ML estimates (not first-principles results)

formula, space group, method, static dielectric constant
K8FeNiO12, C2/m, ML-r²SCAN+U, 9
monoclinic ordered Zr0.75Ti0.25Mo2O8, C2, ML-r2SCAN, 16
rhombohedral Sr6N2Te3, R-3c, ML-r²SCAN and r²SCAN+rVV10, 14
Hg3CaMo2O8, P4mm, ML-r²SCAN+U and HSE06, 13
monoclinic CrSbS3, P21/m, ML-r²SCAN and r²SCAN+rVV10, 19
tetragonal SrZnGa2O5, P4/m, ML-r²SCANh, 12
triclinic Cs2RbTi3O3F9, P-1, ML-r²SCANh, 10
monoclinic KCaGdMo3O12, Cc, "ML-r²SCAN+U, with HSE06's ε∞", 10
monoclinic HoTaO4, P2/c, ML-r2SCAN, 16
rhombohedral ordered BeAg2Sn0.5Ge0.5Te4, R3c, ML-r²SCANh, 11
orthorhombic Ta2O5, Pmmn, ML-r²SCANh, 32
orthorhombic FeCoF5, Immm, "ML-r²SCAN+U, with HSE06's ε∞", 7
monoclinic La2MnBO6, P21/c, ML-r²SCAN+U and HSE06, 22
Mn3(BO3)F3, P63/m, ML-r2SCAN, 9
orthorhombic Na2VO3, Cmc21, ML-r2SCAN, 7
Re3S2(PS4)2, P21/c, ML-r²SCAN+U and HSE06, 7